Surrogate-model predictions

- Pm-3m TiIr3(100) on Fm-3m Ni(111): surrogate r2SCAN+rVV10 work of separation 5.22 J/m^2
- LaBr$_3$(10$\bar{1}$0) [P6$_3$/m] covered by Sc$_5$Ge$_3$(10$\bar{1}$0) [P6$_3$/mcm]: surrogate r2SCAN+rVV10 (remark: this method failed a lab check: work of separation) work of separation 0.9 J/m^2
- TlBiTe$_2$(10$\bar{1}$4) [R$\bar{3}$m] covered by SrNbO$_3$(100) [Pnma]: surrogate r2SCAN+rVV10 (remark: this method failed a lab check: work of separation) work of separation 1.42 J/m^2
- CsAgO(110) [I4/m] covered by BaHCl(001) [P4/nmm]: surrogate r2SCAN+rVV10 work of separation 0.2 J/m^2
- PtCoO$_2$(01$\bar{1}$2) [R$\bar{3}$m] covered by Hf$_2$Si(211) [I4/mcm]: surrogate r2SCAN+rVV10 work of separation 3.86 J/m^2
- Au(111) on Sn-ended Zr2SnC(0001) (211 MAX structure): surrogate r2SCAN+rVV10 (remark: this method has passed no lab check, and failed one on pairs that react) work of separation 2.22 J/m^2
- Sn(110) [I4$_1$/amd] covered by Hf$_2$Ge(101) [I4/mcm]: surrogate r2SCAN+rVV10 work of separation 2.35 J/m^2
- Sm$_2$O$_2$S(01$\bar{1}$1) [P$\bar{3}$m1] covered by Ag$_3$Sn(001) [Pmmn]: surrogate r2SCAN+rVV10 (remark: this method failed a lab check: work of separation) work of separation 0.66 J/m^2
- Fm-3m Al(111) on I4/mmm TiGa3(101): surrogate r2SCAN+rVV10 work of separation 2.41 J/m^2
- PdS$_2$(001) [Pbca] covered by Nb$_3$Sn(110) [Pm$\bar{3}$n]: surrogate r2SCAN+rVV10 (remark: this method failed a lab check: work of separation) work of separation 3.79 J/m^2
- Fm-3m NdSe(100) on Pnma SrHfO3(010): surrogate r2SCAN+rVV10 (remark: this method failed a lab check: work of separation) work of separation 1.67 J/m^2
- P213 CoSi(111) on R-3m RbNdO2(0001): surrogate r2SCAN+rVV10 (remark: this method failed a lab check: work of separation) work of separation 0.69 J/m^2